Compound  Symmetry  Case  Functional  Remark  Ionization energy [eV]
Ba2PrBr7  P21/c  (001) surface, from the bulk band edges  ML-HSE  4f levels left out  6.9